| Crystal | Space group | Theory | Lowest plasmon energy ħω_pl [eV] |
|---|---|---|---|
| AgCa₂Ge₂Si | Fmmm | ML-DFT (r2SCAN) | 13.4 |